# Machine-learning estimates for real and hypothetical materials (not calculations)

crystal, space group, theory, electronic permittivity
Sr2PuHfBi6IrO18, P-1, ML-r2SCAN and HSE06, 5.5